## hexagonal NSn3Tb5(0001) surface (No. 193)
ML-r²SCAN results
workfunction: 2.76 eV

## Rh3Zn on top of a-HfSiO4
ML-r²SCAN results
remark: a learned potential made the glass; this method failed a lab check
effective work function: 4.70 eV

## triclinic ordered ScTa0.5Nb0.5O4 (No. 2), (Sc_Ta + Ta_Sc) defect complex, charge: 0
ML-r²SCAN results
swap energy ΔE_swap for two nearby atoms: 0.54 eV

## rhombohedral S3SbSc (No. 160)
ML-vdW-DF-cx results
formation enthalpy: -1.11 eV atom⁻¹

## cubic BaTe (No. 225), substitutional potassium impurity at the barium site (KBa)
ML-HSE results
remark: further charges may be stable
(0/−1) acceptor level above the valence band: 0.13 eV

## orthorhombic SnTe2Zn (No. 63)
ML-HSE06+D3 results
predicted electronic band gap: 0.69 eV

## trigonal ordered Ba0.5Ca0.5AgP (No. 164), silver-on-barium antisite (AgBa), at the chemical potential limit most favorable to the defect
ML-r²SCAN with HSE06 band edges results
remark: further charges may be stable
midgap formation energy: 0.59 eV

## monolayer PtTe2/TiTe2 interface
ML-r²SCAN+rVV10 with HSE06 band edges results
remark: this method failed a lab check
n-type Schottky barrier: 0.84 eV

## orthorhombic ordered Mg0.25Zn0.75S(010) surface (No. 31), from the bulk band edges
ML-r²SCAN results
ionization potential (IP): 6.53 eV

## BaAl2H8 (P4/mnc)
ML-r²SCAN results
electron effective mass: 0.50 m₀

## Ba3ThTaF15 (P43212)
ML-r²SCAN results
effective hole mass: 22.1 m₀

## monoclinic LaNaNiO6W (No. 11)
ML-HSE results
high-frequency dielectric constant ε∞: 4.35